Neural-network predictions for possibly hypothetical materials (not calculations)

With ML-r2SCAN, we obtain for Ni5IrCo2 [Cmmm] a shear modulus μ of 106 GPa.
With ML-r2SCAN on a learned potential's paths, we obtain for Mg migration by the interstitial mechanism in Mg2HgS3 [Fdd2] (charge: 2, path: the easiest) an Em of 0.84 eV.
With ML-r2SCAN+U, with HSE06's ε∞, we obtain for Ba2V3O9 [P21] a static dielectric constant ε0 of 13.0.
Calculations on a scandium diboride/AlGaN2(0001) Schottky junction with ML-r2SCAN with HSE06 band edges (remark: this method failed a lab check) yield a φBn of 2.08 eV.
With ML-r2SCAN+rVV10, we obtain for bilayer CdI2O6 (remark: this method failed a lab check) a work of separation W_sep of 0.789 J/m².
With an ML model of a dielectric-dependent hybrid+SOC, we obtain for the PbZr0.25Sn0.75O3/La0.5Bi0.5Al0.25Sc0.75O3 heterojunction on a (001) LaScO3 substrate (remark: this method failed a lab check) a conduction band discontinuity ΔEc (positive if higher in La0.5Bi0.5Al0.25Sc0.75O3) of 0.40 eV.
Calculations on a (116)-oriented surface of Ti4TmGe7 [I-4m2] with ML-PBEsol yield a vacuum work function of 4.31 eV.
Calculations on Co3Ti on top of hafnium silicate with ML-r2SCAN (remark: a learned potential made the glass; this method failed a lab check) yield an effective work function of the metal on the dielectric of 4.26 eV.
With ML-r2SCAN, we obtain for a (010)-oriented surface of Sr2Ca3Ge4 [P21/c] a surface energy of 0.80 J/m².
Calculations on Pnma IrGe(001) on F-43m BeS(100) with ML-r2SCAN+rVV10 with HSE06 band edges (remark: this method failed a lab check) yield a φBn of 2.14 eV.
Calculations on a Nb2CS2 contact to ML bismuth selenide with ML-r2SCAN+rVV10 yield a work of separation without relaxation of 0.27 J/m².
Calculations on a nickel ditelluride contact to ML MoSi2N4 with ML-r2SCAN+rVV10 yield a work of separation without relaxation of 0.29 J/m².
With ML-HSE06, we obtain for the (112) surface of MgGa2SnAs4 [I-42m] (from the bulk band edges) an E_vac − E_VBM of 5.36 eV.
Calculations on a neutral O monovacancy (V(O)) in Ca2RuNbO6 [I4/m] (O-rich) with ML-r2SCAN yield a formation enthalpy of 4.79 eV.
With an ML model of a dielectric-dependent hybrid+SOC, we obtain for the LaGa0.75Sc0.25O3/Sr0.5Pb0.5TiO3 heterojunction on a (001) AgNbO3 substrate (remark: this method failed a lab check) a valence band discontinuity ΔEv (positive if higher in LaGa0.75Sc0.25O3) of -1.08 eV.
With ML-r2SCAN, we obtain for a (11-21)-oriented surface of Ta3BeB5 [P-62m] a vacuum work function of 4.45 eV.